Estimated by a model fitted to DFT

crystal	symmetry	system	functional	result
silicon	-	one Mn atom in an interstitial position adjacent to the Ti_Si substitutional defect	ML-predicted HSE06	binding energy (Fermi level at mid-gap) 0.47 eV
alpha-Al2O3	R-3c	1NN complex of Ca occupying one Al site with a single Sn atom replacing Al	surrogate HSE06	binding energy with pair and constituents neutral 5.57 eV
wurtzite GaN	P63mc	Sr on Ga's site next to interstitial Be	surrogate HSE06	fixed-charge binding energy (q = +1) 1.54 eV
HfO2	Pca21	complex of a W atom occupying a Hf site and an extra, interstitial H atom	ML-estimated HSE06	energy lowering upon pairing, W_Hf(-2) + H_i(-1) → W_Hf–H_i(-3) 0.3 eV